Machine-learning estimates, not calculations

CrB-type NiB(111) on cubic ThN(111) / surrogate r2SCAN+rVV10 / work of separation: 3.82 J/m²
hexagonal Sm(0001) on rhombohedral SrCeN2(10-14) / surrogate r2SCAN+rVV10 (remark: this method failed a lab check: work of separation) / work of separation: 1.79 J/m²
AgMg(110) on In2O3(11−20) (corundum structure) / surrogate r2SCAN+rVV10 (remark: this method failed a lab check: a work of adhesion's change between two substrates) / work of separation: 1.75 J/m²
Pnma Ni2Si(101) on P6/mmm ThNi2(0001) / surrogate r2SCAN+rVV10 / work of separation: 4.28 J/m²